AlP₀.₆₂₅As₀.₃₇₅–Ge₀.₇₅Si₀.₂₅ heterointerface on a (001) GaAs substrate
functional: ML-HSE06 + SOC
remark: this method failed a lab check
conduction-band edge of the second layer above that of the first layer: 0.28 eV

In0.4375Al0.5625As/In0.8125Al0.1875As0.6875P0.3125 on MgSe(001)
functional: ML-HSE06 + SOC
remark: this method failed a lab check
conduction-band edge of the second layer above that of the first layer: -0.38 eV